In the case of CdIn4P4S, the room-temperature ML-estimated band gap is 1.2 eV.